| formula | functional | remark | formation energy E_f [eV atom⁻¹] |
|---|---|---|---|
| melt-quenched amorphous Se0.69Ge0.19As0.12 | ML-r²SCAN+D3 | a learned potential made the glass | -0.1 |